ML estimates for possibly hypothetical materials

With ML-r²SCAN+U, we obtain for the (210) surface of NaFe(SO4)F (space group P4) an ionisation energy of 5.13 eV.